Machine-learning estimates for materials that may not exist (not first-principles results).

Within ML-r2SCAN+U+rVV10, the (10-12) surface of RbLiNpBr6 (P-31c) (from the bulk band edges) is found to have an E_vac − E_VBM of 6.97 eV.